Estimates for ideal, clean interfaces

| formula | method | remark | interfacial work of separation [J/m²] |
|---|---|---|---|
| Fm-3m NbC(100) on P21/c Ag2SiS3(001) | surrogate r2SCAN+rVV10 | this method failed a lab check: work of separation | 0.92 |
| P63/mmc Zr(0001) on I4/mcm Hf2Si(101) | surrogate r2SCAN+rVV10 | - | 3.53 |
| rhodium silicide (110) (P2$_{1}$3)/TiRu(100) (Pm-3m) interface | surrogate r2SCAN+rVV10 | - | 4.15 |
| LuPd(100) (Pm-3m)/La$_{2}$BiO$_{2}$(101) (I4/mmm) interface | surrogate r2SCAN+rVV10 | - | 2.22 |